ZrY2O5 [Cmcm], niobium at the zirconium position (NbZr); ML-r2SCAN with HSE06 band edges (remark: further charges may be stable); (+1/0) level relative to the valence band maximum 4.19 eV
Ta6Cr3Ni18Pd3Rh2 [P1]; ML-LDA; bulk modulus 259 GPa
Sr solute in Ag at 400 K; ML-r²SCAN; free energy of solute segregation to grain boundaries -0.99 eV
Al0.625Ga0.375As0.5Sb0.5–ZnS0.8125Te0.1875 heterointerface, strained to AlP (001); ML-HSE06 + spin-orbit coupling (remark: this method failed a lab check); valence band lineup (Al0.625Ga0.375As0.5Sb0.5 measured from ZnS0.8125Te0.1875) 1.45 eV